A fitted model's guesses for real and hypothetical materials:

crystal & space group & case & method & remark & result \\
\hline
La3Mn6Zn29GeRh2 & P-6m2 & - & ML-r²SCAN & - & shear modulus G 45.7 GPa \\
intermetallic Mo$_{2}$Os$_{3}$Pd & P6$_{3}$/mmc, hexagonal & - & ML-r²SCAN & - & estimated electronic band gap 0.00 eV \\
interface of GaSb$_{0.4375}$As$_{0.5625}$ with Ga$_{0.375}$Al$_{0.625}$As, strained to InP (001) & - & - & ML-HSE06 + spin-orbit coupling & this method failed a lab check & valence band lineup (GaAs$_{0.5625}$Sb$_{0.4375}$ measured from Al$_{0.625}$Ga$_{0.375}$As) 0.56 eV \\
bilayer VBr2 & - & - & ML-r2SCAN+rVV10 & this method failed a lab check & work of adhesion (W$_{ad}$) 0.205 J/m2 \\
Ca$_{4}$SnTe$_{4}$O & C2/m, monoclinic & - & ML-r²SCAN & - & ε$_{elec}$ from r2SCAN 7.99 \\
amorphous Mg$_{2}$Y$_{2}$O$_{5}$/1L MoTe$_{2}$ stack & - & - & ML-r2SCAN with hybrid band edges & a learned potential made the glass; this method failed a lab check & conduction band lineup (Mg$_{2}$Y$_{2}$O$_{5}$ measured from MoTe$_{2}$) 2.73 eV \\
Hf$_{2}$Sc$_{12}$GaSi$_{21}$N$_{36}$ & P$\bar{3}$1m, trigonal & neutral N-site vacancy (VN), N-rich & ML-r²SCAN & - & formation energy E$_{f}$ 3.71 eV \\
YTaNb$_{3}$Sb$_{3}$Se$_{8}$ & R$\bar{3}$m, rhombohedral & - & ML-HSE06 & - & estimated electronic band gap 0.00 eV \\
P41212 SiO2(100) on Cmcm TaB(111), fit 3 & - & - & ML-r2SCAN+rVV10 & this method failed a lab check & ideal work of separation (W$_{sep}$) 3.11 J/m2 \\
TlPbNpBr6 & P-31c & (10-10) surface, from the bulk band edges & ML-HSE06 & - & IP 6.29 eV \\
Ba2InSbO6 & P63mc & at 300 K & ML-r²SCAN & - & isotope-pure lattice thermal conductivity (LTC) 2.44 W/(m·K) \\
ZnGaSn2 & R3m & - & ML-r²SCAN & - & bulk resistivity at room temperature 14.7 uOhm cm \\
Pnma SrRuO3(010) on Fm-3m Ir(100), fit 2 & - & - & ML-r2SCAN+rVV10 & this method failed a lab check & ideal work of separation (W$_{sep}$) 3.42 J/m2 \\
K$_{2}$TlCu$_{2}$Cl$_{7}$ (potassium thallium copper chloride) & I4/mmm, tetragonal & - & ML-r²SCAN & - & bulk resistivity at room temperature 56 uOhm cm \\
amorphous Ta$_{0.6}$Sn$_{0.4}$O$_{2.3}$/Si stack & - & - & ML-r2SCAN with hybrid band edges & a learned potential made the glass; this method failed a lab check & conduction band lineup (Ta$_{0.6}$Sn$_{0.4}$O$_{2.3}$ measured from Si) 0.41 eV \\
GdPt2 & Fd-3m & - & ML-r2SCAN, from the Fermi surface & - & mean intraband plasma frequency 3.52 eV \\
BaZnZrS$_{4}$ (barium zinc zirconium sulfide) & Fdd2, orthorhombic & - & ML-r2SCAN+rVV10 & - & effective hole mass 1.23 m0 \\
Mo3Si on 6H-SiC(0001) & - & - & ML-r²SCAN & - & interfacial energy 2.26 J/m2 \\
BaFeO$_{2}$ (barium iron oxide) & P3$_{1}$21, trigonal & C-for-O substitution (CO) & ML-HSE06 & further charges may be stable & ε(-/0) − E$_{v}$ 1.50 eV \\
NiO2 & P-3m1 & Mn on Ni's site & ML-HSE06 & further charges may be stable & ε(-/0) − E$_{v}$ 1.74 eV \\
Ru$_{2}$Si/β-Ga$_{2}$O$_{3}$ (100) contact & - & - & ML-r²SCAN & - & interfacial energy 1.75 J/m2 \\
CrN2 & P6422 & - & ML-r²SCAN & - & electron effective mass m* 0.78 m0 \\
Y$_{0.33}$P$_{0.28}$Te$_{0.25}$Se$_{0.14}$ glass & - & - & ML-r2SCAN with HSE06's shift & a learned potential made the glass; this method failed a lab check & estimated optical band gap E$_{g}$ from the Tauc plot 1.65 eV \\
Cs$_{3}$InP$_{2}$ (cesium indium phosphide) & P$\bar{1}$, triclinic & - & ML-r2SCAN, quasi-harmonic to first order & - & average linear CTE at 300 K (r2SCAN) 27.5 ppm/K \\